Approximate values: calculated results with some random noise added.

In approximate r2SCAN+rVV10 with HSE06 band edges, the conduction-band offset (BaS minus Ag2GeO3) associated with Ag2GeO3(001) [P212121] with a BaS(100) [Fm-3m] overlayer is 1.7 eV.
For reference, the approximate r2SCAN (VASP, relaxed) segregation energy with respect to a bulk site for substitutional Se on Si site 1 (2 Ti and 3 Si neighbors) in layer 1 of the a-Ti0.33Si0.67/Si interface (sample 1) is -1.14 eV.
The value we adopt for the approximate r2SCAN segregation energy E_seg from the GaAs interior of the GaAs/Ge(001) heterojunction with Na incorporated interstitially at the interface (0.78·10¹⁴ at./cm²) is -0.2 eV.
Evaluating the ΔE_m for migration in the (0 0 1) plane for Au migration by the interstitial mechanism in LiTaO3 (R3c, rhombohedral, charge +1) (remark: The r2SCAN search in 80 sites also met a path whose top is at only about 1.3 eV) with approximate HSE06 gives about 1.7 eV.
The table lists the approximate HSE06 segregation energy E_seg from the Al0.25Ga0.75N interior for In substituting for Al or Ga at the Al0.25Ga0.75N/GaN(0001) interface (2.85·10¹⁴ at./cm²) as about 0.0 eV.
With exchange and correlation described by approximate HSE06, the energy barrier for three-dimensional migration for interstitial Zr (Zr_i) diffusion in cubic MgO (Fm-3m, No. 225, rock-salt, charge state +2, unpaired electrons: 2) (remark: In r2SCAN a form with the displaced host atom further from the guest, or the host further rearranged, lies up to 0.6 eV below the lowest compact form; If the spin changes on the way, to 0 unpaired electrons, the barrier in r2SCAN could be as low as 0.55 eV; If the spin changes on the way, to 0 unpaired electrons, the barrier in HSE06 could be as low as 0.45 eV) is about 1.61 eV.
The binding energy of the complex (neutral defects, positive = bound) for H in an interstitial position neighboring a substitutional P impurity at the Si site in zincblende SiGe (modeled as an ordered alloy) (remark: P_Si(+1) can rearrange into a lower defect), according to approximate HSE06, is 1.64 eV.
Entry for Sc on Al's site next to a vacancy of Al in wurtzite AlN (P63mc) (remark: Sc_Al–v_Al can rearrange into a lower defect; v_Al can rearrange into a lower defect): approximate PBE0 binding energy of the complex ((Sc_Al-V_Al)′′′ from Sc_Al× + V_Al′′′, positive = bound) = about 0.46 eV.
Density functional theory with approximate HSE06 puts the binding energy of the complex (neutral defects, positive = bound) for a substitutional F impurity at the O site neighboring a substitutional Al impurity at the Y site in C-type Y2O3 at about 0.70 eV.
We consider a substitutional C impurity at the O site neighboring a substitutional C impurity at the O site in monoclinic ZrO2 (P21/c, No. 14) (remark: a level of C_O–C_O may be missing), for which the approximate HSE06 binding energy of the complex (neutral defects, positive = bound) is 5.2 eV.
With approximate r2SCAN, the energy of transfer from bulk Si0.75Ge0.25 to bulk silicon for Ga in place of Ge or Si at the interface of Si on Si0.75Ge0.25(001) (1.66×10¹⁴ per cm²) (remark: the alloy is an ordered stand-in) is about 0.22 eV.
The approximate HSE06 data give the segregation energy E_seg from the In0.5Ga0.5As interior for Sn in place of Ga or In at the interface of In0.5Ga0.5As on InP(001) (1.43×10¹⁴ per cm²) as about 0.0 eV.
The predicted activation barrier for 3D migration (upper bound) for interstitial Fe (Fe_i) diffusion in hexagonal ZnO (P63mc, No. 186, wurtzite, charge state +3, unpaired electrons: 5) (remark: In r2SCAN a form with the displaced host atom further from the guest, or the host further rearranged, lies up to 0.3 eV below the lowest compact form), using approximate r2SCAN, is about 0.80 eV.
For reference, the approximate r2SCAN lowest total energy found for defects 3.61 Å apart minus that of the nearest pair in the +2 charge state for a substitutional S impurity at the C site neighboring a substitutional Ge impurity at the Si site in 4H-SiC (P63mc, No. 186) is -0.2 eV.
The approximate r2SCAN data give the metastable (2+/3+) defect level above the top of the valence band for Si on N's site next to interstitial O in β-Si3N4 (P63/m) (remark: Si_N–O_i(+3) can rearrange into a lower defect; the host may rearrange around Si_N–O_i(+3); Si_N–O_i can rearrange into a lower defect) as about 0.18 eV.
The energy barrier for three-dimensional migration obtained with approximate r2SCAN for Pt migration by the interstitial mechanism in Cu2O (Pn-3m, cuprite, charge 0) (remark: The lowest form's or the saddle's largest moves, in the smaller cell and then in HSE06, add up to over 0.8 Å, so HSE06's value is less sure) is 0.76 eV.
For a substitutional Ta impurity at the Zr site neighboring a substitutional Hf impurity at the Zr site in monoclinic ZrO2, the approximate HSE06 binding energy of the complex (neutral defects, positive = bound) is -0.20 eV.
